Machine-learning estimates, not calculations

a Ta2AlC (0001) [P6_3/mmc]/Co2Si (001) [Pnma] stack was studied in ML-r²SCAN+rVV10, where its work of separation equals 5.02 J/m².
a Ti2C (110) [Fd-3m]/Ti4O5 (101) [I4/m] stack was studied in ML-r²SCAN+rVV10, where its work of separation equals 3.82 J/m².
a PrPt2 (110) [Fd-3m]/WSi2 (001) [I4/mmm] stack was studied in ML-r²SCAN+rVV10, where its work of separation equals 3.57 J/m².
Within ML-r²SCAN+rVV10, a TiAl3 (101) [I4/mmm]/Ta (100) [Im-3m] stack is found to have a work of separation of 3.97 J/m².
Cd (0001) on a Zr-terminated ZrB2 (0001) substrate was studied in ML-r²SCAN+rVV10 (remark: this method has passed no lab check, and failed one on pairs that react), where its work of separation equals 2.79 J/m².
Within ML-r²SCAN+rVV10, a MoTe2 (001) [P2_1/m]/Dy (0001) [P6_3/mmc] stack is found to have a work of separation of 1.93 J/m².
a MgGeAs2 (110) [I-42d]/BiInO3 (100) [Pna2_1] stack was studied in ML-r²SCAN+rVV10, where its work of separation equals 1.39 J/m².
a Pd (111) [Fm-3m]/RbHoS2 (0001) [R-3m] stack was studied in ML-r²SCAN+rVV10 (remark: this method failed a lab check: work of separation), where its work of separation equals 0.46 J/m².
a Ti2AlC (0001) [P6_3/mmc]/Cu2ZnSnS4 (100) [I-4] stack was studied in ML-r²SCAN+rVV10 (remark: this method failed a lab check: work of separation), where its work of separation equals 3.28 J/m².
a Sr2Nb5O9 (001) [P4/mmm]/CrB (010) [Cmcm] stack was studied in ML-r²SCAN+rVV10, where its work of separation equals 4.13 J/m².
an AlTi4N3 (0001) [P6_3/mmc]/NdZn (111) [Pm-3m] stack was studied in ML-r²SCAN+rVV10, where its work of separation equals 3.23 J/m².
Within ML-r²SCAN+rVV10, a BiGaO3 (001) [Pcca]/NiSi3P4 (100) [I-42m] stack is found to have a work of separation of 1.09 J/m².
a Cu6Sn5 (001) [C2/c]/LuIr2 (110) [Fd-3m] stack was studied in ML-r²SCAN+rVV10, where its work of separation equals 3.59 J/m².
Fm-3m Fe3Al(111) on Pm-3m Pd3Sn(110) was studied in ML-r²SCAN+rVV10, where its work of separation equals 3.83 J/m².
Within ML-r²SCAN+rVV10, a CuAl (10-1) [C2/m]/Ca3Ti2O7 (100) [Cmc2_1] stack (remark: this method failed a lab check: work of separation) is found to have a work of separation of 1.48 J/m².
Within ML-r²SCAN+rVV10, a Ba3SnO (110) [Pm-3m]/LaAlO3 (11-20) [R-3c] stack (remark: this method failed a lab check: work of separation) is found to have a work of separation of 0.87 J/m².
a Ca4Bi2O (001) [I4/mmm]/K2PdCl4 (001) [P4/mmm] stack was studied in ML-r²SCAN+rVV10, where its work of separation equals 0.63 J/m².
a Ti3AlN (100) [Pm-3m]/Co (111) [Fm-3m] stack was studied in ML-r²SCAN+rVV10, where its work of separation equals 3.96 J/m².
a Rh (110) [Fm-3m]/Co2FeAl (110) [Fm-3m] stack was studied in ML-r²SCAN+rVV10, where its work of separation equals 4.31 J/m².
Within ML-r²SCAN+rVV10, P213 PdGa(100) on Fm-3m LaSe(100) is found to have a work of separation of 1.61 J/m².
an Os (10-10) [P6_3/mmc]/Nb5Se4 (100) [I4/m] stack was studied in ML-r²SCAN+rVV10, where its work of separation equals 2.52 J/m².
Within ML-r²SCAN+rVV10, a TiIr3 (111) [Pm-3m]/ZrW2 (111) [Fd-3m] stack is found to have a work of separation of 6.01 J/m².
Within ML-r²SCAN+rVV10, a KCl (100) [Fm-3m]/Bi12GeO20 (100) [I23] stack is found to have a work of separation of 0.39 J/m².
Within ML-r²SCAN+rVV10, a W5Si3 (100) [I4/mcm]/PdGa (100) [P2_13] stack is found to have a work of separation of 2.76 J/m².